Estimated by a model fitted to DFT

Formula, Symmetry, Case, Theory, Remark, Result
2H-molybdenum disulfide, -, B–Ca defect pair (BMo–CaMo), ML-HSE06, shallow levels aren't counted, (2-/3-) CTL above the VBM 1.21 eV
bixbyite indium oxide, Ia-3, "interstitial B diffusion, q=+1", estimated r²SCAN, -, migration barrier 1.63 eV
monoclinic zirconia, P21/c, Ba–C defect pair (BaZr–CO), ML-estimated HSE06, -, pair binding energy for Ba(Zr)^2- + C(O)^1+ -> (Ba(Zr)–C(O))^1- (positive = bound) 1.56 eV
diamond cubic silicon, -, Ni interstitial complexed with the vanadium interstitial, ML-estimated HSE06, -, pair binding energy for Ni(i)^0 + vanadium(i)^1+ -> (Ni(i)–vanadium(i))^1+ (positive = bound) 0.33 eV
CuAu-I ordered In0.5Ga0.5As, -, "Hf–Cl defect pair (Hf(In)–Cl(i)), ordered alloy", ML-estimated HSE06, -, pair binding energy for Hf(In)^1+ + Cl(i)^1- -> (Hf(In)–Cl(i))^0 (positive = bound) 0.59 eV
zinc telluride, F-43m, Sb–Se defect pair (SbZn–SeTe), surrogate HSE06, -, pair binding energy for E_F at the CBM (positive = bound) 0.39 eV
baddeleyite-type hafnium oxide, -, vacancy–Li defect pair (V(O)–Li(i)), estimated HSE06, -, pair binding energy for V(O)^1- + Li(i)^0 -> (V(O)–Li(i))^1- (positive = bound) 1.51 eV
zinc blende Si0.5Ge0.5, -, "Al–Au defect pair (AlGe–AuSi), ordered alloy", estimated HSE06, shallow levels aren't counted, (0/1-) CTL above the VBM 0.19 eV